Estimates for ideal, clean interfaces

formula	method	remark	ideal work of separation [J/m²]
Au(110) (Fm-3m)/PtGe(001) (Pnma) interface	ML-predicted r2SCAN+rVV10	-	2.16
Y(0001) on Ta2C(0001) (anti-CdI2 structure)	ML-predicted r2SCAN+rVV10	this method has passed no lab check, and failed one on pairs that react	3.38
PtSn2(110) (Fm-3m)/HfN(100) (Fm-3m) interface	ML-predicted r2SCAN+rVV10	-	1.84
Pd4S(100) (P-42_1c)/TiAl3(112) (I4/mmm) interface	ML-predicted r2SCAN+rVV10	-	4.45